barium mercury iridium oxide (Ba3HgIr2O9) in #15, neutral Ir vacancy (V_{Ir}), under iridium-rich conditions
functional: ML-r²SCAN
E_form: 4.27 eV